A fitted model's guesses (not simulated directly):

ML-r2SCAN run on hexagonal holmium scandium zinc silicide (Ho₃Sc₃ZnSi₂) [P-62m], (11-21) surface finished: E_vac − EF = 3.5 eV
ML-r²SCAN+rVV10 run on Sr6TiPd5O18 [C2] finished: B0 = 125 GPa
ML-HSE06 run on RuN [C2/m] finished: predicted band gap = 0.0 eV
ML-r²SCAN+rVV10 run on melt-quenched amorphous Al₁₃.₉Zr₁₃.₉Ti₇.₈O₆₄.₃ (remark: a learned potential made the glass) finished: density (d) = 4.4 g/cm^3
ML-r²SCAN+rVV10 with HSE06 band edges run on Ag(100)/1L ZrNCl contact (remark: this method failed a lab check) finished: electron Schottky barrier = 0.1 eV
ML-r2SCAN run on NbPdZn2 [P2/m] finished: Drude plasma frequency = 4.9 eV
ML-r2SCAN run on FePt2Ti [P4/mmm], (111) surface finished: E_vac − EF = 4.8 eV
ML-RPBE run on tetragonal copper zinc bismuth selenide (CuZn₂BiSe₄) [I-42m], (102) surface finished: DFT-RPBE CH₃ adsorption energy = 1.0 eV
ML-r²SCAN+rVV10 run on amorphous C68Ba21Hf11 oxide (remark: a learned potential made the glass) finished: ΔEf = -2.7 eV atom⁻¹
ML-r2SCAN run on Sc3W8N19 [P21/c] finished: predicted band gap = 1.1 eV
ML-r2SCAN run on LaGaV2O8 [P-1] finished: formation energy = -2.8 eV atom⁻¹
ML-r²SCAN+rVV10 with HSE06 band edges run on P21/c NdSe2(100) on P31c Si3N4(10-10) (remark: 4f levels left out) finished: hole barrier from the film into the substrate = 1.3 eV
ML-HSE06 run on rhombohedral scandium tungsten oxide (Sc₆WO₁₂) [R-3], Mg atom occupying a Sc lattice site (remark: further charges may be stable) finished: (1-/0) charge transition level above the VBM = 0.9 eV
ML-r²SCAN+rVV10 run on Pt(110)/1L SnO contact finished: unrelaxed work of adhesion = 3.0 J m⁻²
ML-HSE06 run on Ga3Sn2GeP3Se3 [Cm] finished: predicted band gap = 0.9 eV
ML-r²SCAN+rVV10 run on melt-quenched amorphous Te₁₈.₇Nb₉.₈Zr₃.₂O₆₈.₃ (remark: a learned potential made the glass) finished: Young's modulus (Y) = 57 GPa